1. Hf3TaRu4 (P4/mmm): ML-r2SCAN unscreened Drude plasma energy 4.10 eV